Task: estimate the ML-DFT-r2SCAN result for GeRu4ZnNi2 (P4/mmm, no. 123).
Answer: ħω_p 4.18 eV

Q: What does ML-DFT-r2SCAN give for Y8P4S3 (C2/m, no. 12)?
A: The ħω_p is 3.06 eV.

Q: What does ML-DFT-r2SCAN give for Ca7Zn8GeIr (C2/c)?
A: The ħω_p is 2.53 eV.

Q: What does ML-DFT-r2SCAN give for Mg6Sc5Se2S10 (P4mm, no. 99)?
A: The ħω_p is 2.78 eV.